Estimated by a model fitted to DFT

rutile TiO2 [P42/mnm], Nb-on-Ti substitution in the first coordination shell of an extra Fe atom between lattice sites by ML-predicted HSE06 (remark: shallow levels aren't counted) -> ε(+5/+4) above the valence band maximum 0.18 eV
bixbyite In2O3 [Ia-3], Mn in place of one In atom beside an Al_In substitution by ML-predicted HSE06 (remark: shallow levels aren't counted) -> thermodynamic +2/+1 level above the valence band 0.56 eV
α-quartz SiO2, Ag_Si substitution next to a Li atom at an interstitial site by ML-HSE06 (remark: shallow levels aren't counted) -> -1/-2 level relative to the VBM 3.89 eV
alpha-SnO [P4/nmm], W on the Sn site next to the O vacancy by ML-estimated HSE06 (remark: shallow levels aren't counted) -> +2/+1 level relative to the VBM 0.44 eV
rutile SnO2, nearest-neighbour pair of an empty Sn lattice site and the Sc_Sn substitutional defect by ML-estimated HSE06 (remark: shallow levels aren't counted) -> E(-1/-2) − E_VBM 2.43 eV
C [Fd-3m], 1NN complex of the Sc_C substitutional defect with substitutional K on the C site by ML-HSE06 (remark: shallow levels aren't counted) -> 0/-1 level relative to the VBM 2.57 eV
zircon, ZrSiO4, Na at a Zr site beside a F_O substitution by ML-predicted HSE06 (remark: shallow levels aren't counted) -> ε(0/-2) above the valence band maximum 1.4 eV
Hf0.5Zr0.5O2 in hafnia's polar orthorhombic form, with Hf and Zr in alternate (001) planes, beryllium at a hafnium site next to the hafnium vacancy by estimated HSE06 (remark: shallow levels aren't counted) -> location of ε(-2/-3) above the valence band edge 2.03 eV
β-Si3N4, magnesium substituting for silicon paired with tin on the silicon site by surrogate HSE06 (remark: shallow levels aren't counted) -> position of the +1/0 level above the VBM 0.07 eV
rock-salt MgO, substitutional Nb on the Mg site as a nearest neighbour of the Na_Mg substitutional defect by ML-predicted HSE06 (remark: shallow levels aren't counted) -> position of the +2/+1 level above the VBM 2.95 eV
theta-Al2O3, complex of Sn substituting for Al and W on the Al site by surrogate HSE06 (remark: shallow levels aren't counted) -> -1/-2 ionization level above the VBM 6.23 eV
wurtzite GaN, Mg replacing a Ga atom paired with an extra, interstitial Co atom by ML-estimated HSE06 (remark: shallow levels aren't counted) -> +2/+1 ionization level above the VBM 0.43 eV